Learned estimates of DFT results for real and hypothetical materials (not simulated directly)

Crystal & Symmetry & Theory & Result \\
\hline
Rb₃VO₄ (rubidium orthovanadate) & I-42m & ML-HSE06 & electronic part of the relative permittivity (εel) 2.51 \\
FrBr₂ & I4₁/a & ML-r2SCAN and r2SCAN+rVV10 & electronic part of the relative permittivity (εel) 3.33 \\
Li₂Cu₂O₃ & P2/m & ML-r2SCAN+U and HSE06 & electronic part of the relative permittivity (εel) 4.27 \\
Ra₅Nb₄O₁₅ & P321 & ML-r2SCAN & high-frequency dielectric constant ε∞ (r2SCAN) 4.50 \\
Li₂Cr₂O₇·2H₂O & C2/c & ML-r2SCAN & electronic part of the relative permittivity (εel) 3.10 \\
LiMgBi & F-43m & ML-r2SCAN & high-frequency dielectric constant ε∞ (r2SCAN) 10.0 \\
Be₄N₂HF & Pbcn & ML-HSE06 & electronic part of the relative permittivity (εel) 3.37 \\
CrPdO5 & C2/c & ML-HSE06 & electronic part of the relative permittivity (εel) 7.25 \\
Rb₅NpBe₂CdS₉ & Cc & ML-r2SCAN & electronic part of the relative permittivity (εel) 4.47 \\
Sr₂NiTeO₆ & Fm-3m & ML-HSE06 & electronic part of the relative permittivity (εel) 3.78 \\
Al2Si3SnSb4 & P63/mmc & ML-r2SCAN and r2SCAN+rVV10 & electronic part of the relative permittivity (εel) 13.4 \\
ordered Mg₀.₅Zn₀.₅Te & P-4m2 & ML-HSE06 & electronic part of the relative permittivity (εel) 6.08 \\
Ag₂SeO₃ (silver(I) selenite) & P2₁/c & ML-HSE06 & electronic part of the relative permittivity (εel) 4.13 \\
CaMn₅O₈ & I-4m2 & ML-r2SCAN+U and HSE06 & electronic part of the relative permittivity (εel) 4.80 \\
Ca₃Cu₄O₇ & Cmmm & ML-HSE06 & electronic part of the relative permittivity (εel) 4.73 \\
Al₃RhO₆ & R-3 & ML-HSE06 & electronic part of the relative permittivity (εel) 3.93 \\
TlB15As8P8 & C2 & ML-HSE06 & electronic part of the relative permittivity (εel) 9.9 \\
Cs₂Ca₂Pu₃CuO₁₄ & P-1 & ML-PBEsol+U & electronic part of the relative permittivity (εel) 5.20 \\
Pm₃₂PN₃₁ & Cm & ML-HSE06 & electronic part of the relative permittivity (εel) 8.8 \\
GaGeSe & P3m1 & ML-HSE06 & electronic part of the relative permittivity (εel) 8.6 \\
Be₂Sn₂B₂Sb₄O₁₇ & P4₂/mnm & ML-HSE06, on the structure from r2SCAN+U & electronic part of the relative permittivity (εel) 4.16 \\
RaCdSiS4 & P3m1 & ML-r2SCAN and r2SCAN+rVV10 & electronic part of the relative permittivity (εel) 4.74 \\
YWN₃ & R3c & ML-HSE06 & electronic part of the relative permittivity (εel) 9.5 \\
Na₂Li₂Zr₃Ge₄ & I-42d & ML-r2SCAN & electronic part of the relative permittivity (εel) 18.4 \\